RuBaCsO₄ (I4mm) by ML-HSE -> predicted band gap 1.94 eV
Ba4Zr3TiO12 (P4/mmm) by ML-HSE -> predicted band gap 3.64 eV
Ru₁₅Ag₄Ca₆Li₂O₃₉ (Cmc2₁) by ML-DD-r2SCANH with spin-orbit coupling -> predicted band gap 1.45 eV
V₃Nb₂Li₆Na₉Te₈Se₁₂ (P2₁2₁2₁) by ML-HSE -> predicted band gap 1.47 eV
PaSi2GeS4O4 (P-3m1) by ML-GW (G0W0 from r2SCAN) -> predicted band gap 2.33 eV
Ti2Li4O11 (C2/c) by ML-HSEsol -> predicted band gap 4.39 eV
WTaNaO₆ (Pnma) by ML-HSE -> predicted band gap 4.14 eV
monoclinic double perovskite TaGdSr₂O₆ by ML-HSE -> predicted band gap 5.37 eV
In₂Te₂Se (C2/m) by ML-HSE -> predicted band gap 1.59 eV
GaK₃As₄H₄I₄ (P3m1) by ML-HSE -> predicted band gap 1.70 eV
GaAsHCl (Pmn2₁) by ML-HSE06+D3 -> predicted band gap 2.52 eV
GaNa₃Te₃ (C2/m) by ML-HSE -> predicted band gap 2.20 eV
BiTl₂NaF₆ (P2₁/c) by ML-HSE -> predicted band gap 5.06 eV
ordered Mg₀.₅Cd₁.₅SnO₄ (P2₁2₁2₁) by ML-DD-r2SCANH -> predicted band gap 3.51 eV
Y2Se2O6(SeO3) (Cc) by ML-HSE -> predicted band gap 5.57 eV
MgLi₂GeTe₄ (I-4) by ML-HSE06+D3 -> predicted band gap 1.86 eV
Bi₂Ca₄O₉ (P-3c1) by ML-HSE -> predicted band gap 3.13 eV
W₂KRbO₇ (P-1) by ML-DD-r2SCANH with spin-orbit coupling -> predicted band gap 6.61 eV
NiCu₄Te₂S₇ (P1) by ML-HSE -> predicted band gap 0.95 eV
GaBeBSe₄ (I-4) by ML-HSE -> predicted band gap 3.01 eV
Na2BeSe2 (Ibam) by ML-HSE -> predicted band gap 3.78 eV
Mo₃Sr₅O₁₄ (Aea2) by ML-HSE -> predicted band gap 3.62 eV
SnHgLi₂Se₄ (Pc) by ML-DD-r2SCANH with spin-orbit coupling -> predicted band gap 2.45 eV
NbMg₂N₃ (Fddd) by ML-HSE -> predicted band gap 1.93 eV
LaRb₃P₂S₈ (Cmc2₁) by an ML model of an optimally tuned hybrid with spin-orbit coupling -> predicted band gap 4.26 eV
C₁₅H₁₃BrN₂O (Pmmm) by ML-HSE -> predicted band gap 3.57 eV
BaInTiNbO6 (Pc) by ML-evGW0 -> predicted band gap 2.45 eV
Si₁₀H₁₂TeN₃O (P-1) by ML-HSE -> predicted band gap 2.61 eV
PdBi₂CaO₆ (R3) by ML-HSE -> predicted band gap 2.40 eV
Ga₂CdCl₈ (C2/m) by ML-HSE -> predicted band gap 5.00 eV
ordered Cs₀.₅Rb₀.₅Se (P-62m) by ML-HSE -> predicted band gap 1.97 eV
NbTbO₄ (P4₃32) by ML-HSE (remark: 4f levels left out) -> predicted band gap 5.62 eV